At the ML-r²SCAN with HSE06 band edges level, ZrNi2Ga/AlGaN2(0001) (remark: this method failed a lab check) shows a Schottky barrier to the conduction band of 1.38 eV. According to ML-r²SCAN with HSE06 band edges, CuGa2/N-terminated diamond(100) (remark: this method failed a lab check) has a Schottky barrier to the conduction band of 3.33 eV. At the ML-r²SCAN with HSE06 band edges level, MgRh on Si(001), with segregated Ga (remark: this method failed a lab check) shows a Schottky barrier to the conduction band of 0.59 eV. According to ML-r²SCAN with HSE06 band edges, ErGa3/gallium nitride (0001) (remark: this method failed a lab check; 4f levels left out) has a Schottky barrier to the conduction band of 0.82 eV.